Properties predicted by machine learning for possibly hypothetical materials (not first-principles results).

crystal & symmetry & case & method & ionization energy [eV] \\
\hline
MgCd$_2$Se$_2$S$_4$ & Cmc2$_1$, no. 36 & (110) surface plane, from the bulk band edges & ML-DFT-HSE06 & 6.0 \\
Cd2ZrO4 & I4/mmm & (001) surface, from the bulk band edges & ML-DFT-HSE06 & 6.3 \\
barium trisulfide & P$\bar{4}$2$_1$m, no. 113 & (100) surface plane, from the bulk band edges & ML-r2SCAN+rVV10 & 5.6 \\
magnesium selenate & Pnma, no. 62 & (011) surface plane, from the bulk band edges & ML-DFT-r2SCAN & 8.8 \\
SrFeCu2Se4 & P3 & (10-10) surface, from the bulk band edges & ML-DFT-r2SCAN & 5.2 \\
Sr$_3$ZnPtO$_6$ & R$\bar{3}$c, no. 167 & (11$\bar{2}$0) surface plane, from the bulk band edges & ML-DFT-HSE06 & 3.9 \\
Cs2VO(P2O7) & P21/c & (110) surface, from the bulk band edges & ML-r2SCAN+U & 5.4 \\
NiNb2O6 & P42/mnm & (110) surface, from the bulk band edges & ML-r2SCAN+U & 7.7 \\
ZnCd$_2$Se$_3$ & Cc, no. 9 & (33$\bar{1}$) surface plane, from the bulk band edges & ML-DFT-HSE06 & 6.3 \\
Ba$_2$LaAg$_5$Se$_6$ & C2/m, no. 12 & (111) surface plane, from the bulk band edges & ML-DFT-r2SCAN & 4.8 \\
YAg(SnO$_3$)$_2$ & C2/c, no. 15 & (11$\bar{1}$) surface plane, from the bulk band edges & ML-DFT-r2SCAN & 6.3 \\
BaAg$_2$RuH$_8$ & P4$_2$/mmc, no. 131 & (102) surface plane, from the bulk band edges & ML-DFT-HSE06 & 5.1 \\